Q: What does ML-r²SCAN with hybrid band edges give for the interface between a-Si0.9P0.1O2.05 and Ge (remark: a learned potential made the glass; this method failed a lab check)?
A: The conduction band step from the semiconductor to the insulator is 4.38 eV.

Q: What does ML-r²SCAN with hybrid band edges give for amorphous Hf0.8Mg0.2O1.1N0.47 on Ga2AsSb (remark: a learned potential made the glass; this method failed a lab check)?
A: The conduction band step from the semiconductor to the insulator is 2.01 eV.

Task: estimate the ML-r²SCAN with hybrid band edges result for the interface between a-Sc0.6Ga0.4O1.5 and 4H-SiC (remark: a learned potential made the glass; this method failed a lab check).
Answer: conduction band step from the semiconductor to the insulator 0.19 eV

Task: estimate the ML-r²SCAN with hybrid band edges result for the interface between a-Ti0.9Al0.1O1.42N0.35 and SiGe (remark: a learned potential made the glass; this method failed a lab check).
Answer: conduction band step from the semiconductor to the insulator 0.26 eV

Q: What does ML-r²SCAN with hybrid band edges give for the interface between a-Ta0.7Nd0.3O2.2 and MoSe2 monolayer (remark: a learned potential made the glass; this method failed a lab check; 4f levels left out)?
A: The conduction band step from the semiconductor to the insulator is 1.44 eV.

Q: What does ML-r²SCAN with hybrid band edges give for the interface between a-Ti2Sc2O7 and GaN (remark: a learned potential made the glass; this method failed a lab check)?
A: The conduction band step from the semiconductor to the insulator is 1.00 eV.

Task: estimate the ML-r²SCAN with hybrid band edges result for amorphous Ti0.7Si0.3O2 on Ge7Sn (remark: a learned potential made the glass; this method failed a lab check).
Answer: conduction band step from the semiconductor to the insulator 1.98 eV

Task: estimate the ML-r²SCAN with hybrid band edges result for the interface between a-Be0.8Ti0.2O1.03N0.11 and MoSe2 monolayer (remark: a learned potential made the glass; this method failed a lab check).
Answer: conduction band step from the semiconductor to the insulator 1.61 eV

Q: What does ML-r²SCAN with hybrid band edges give for amorphous Si0.9Mg0.1O1.9 on Si (remark: a learned potential made the glass; this method failed a lab check)?
A: The conduction band step from the semiconductor to the insulator is 2.89 eV.

Q: What does ML-r²SCAN with hybrid band edges give for the interface between a-Hf0.7Al0.3O1.85 and SiGe (remark: a learned potential made the glass; this method failed a lab check)?
A: The conduction band step from the semiconductor to the insulator is 2.14 eV.

Q: What does ML-r²SCAN with hybrid band edges give for amorphous Y0.7Hf0.3O1.65 on GaN (remark: a learned potential made the glass; this method failed a lab check)?
A: The conduction band step from the semiconductor to the insulator is 1.56 eV.

Task: estimate the ML-r²SCAN with hybrid band edges result for amorphous Er0.5Mg0.5O0.91N0.23 on 4H-SiC (remark: a learned potential made the glass; this method failed a lab check; 4f levels left out).
Answer: conduction band step from the semiconductor to the insulator -0.31 eV